# ML estimates for materials that may not exist (not first-principles results)

Ca6Cu9Mg2Ni (P2/m) by ML-DFT (r2SCAN) -> transverse sound velocity 2.35 km/s
MnO6TiY2 (P21/c) by ML-r²SCAN+U -> transverse sound velocity 3.84 km/s
Y4LaO7 (Cm) by ML-DFT (r2SCAN) -> transverse sound velocity 3.50 km/s
GaK2RbSb2 (Cmce) by ML-r²SCAN+rVV10 -> transverse sound velocity 1.62 km/s
GaRu4Zr5 (P4/mmm) by ML-DFT (r2SCAN) -> transverse sound velocity 2.93 km/s
Ga2MnO6Ti (R3) by ML-r²SCAN+U -> transverse sound velocity 3.73 km/s
Cr5Rh6Zn (Immm) by ML-DFT (r2SCAN) -> transverse sound velocity 3.14 km/s
K2Se2Te (Cmc21) by ML-r²SCAN+rVV10 -> transverse sound velocity 1.81 km/s
GaLa6Sb2SiTa3 (P-62m) by ML-DFT (r2SCAN) -> transverse sound velocity 2.07 km/s
BiC12Ti13 (P3m1) by ML-DFT (r2SCAN) -> transverse sound velocity 5.02 km/s
CoNi3Pt2Ti4 (Imm2) by ML-DFT (r2SCAN) -> transverse sound velocity 2.52 km/s
La4Ni5Zn2 (P2221) by ML-DFT (r2SCAN) -> transverse sound velocity 1.62 km/s
BaGdGeZn (F-43m) by ML-DFT (r2SCAN) -> transverse sound velocity 1.95 km/s
YMgAg4In2 (R-3m) by ML-DFT (r2SCAN) -> transverse sound velocity 1.64 km/s
Rh6Si2Tm3 (P42/ncm) by ML-DFT (r2SCAN) -> transverse sound velocity 2.59 km/s
C15Nb2Ta25W3 (P-1) by ML-DFT (r2SCAN) -> transverse sound velocity 3.17 km/s